Crystal & Symmetry & Method & Estimated band gap [eV] \\
\hline
K3TaO4 & P2/c & ML-HSE & 5.50 \\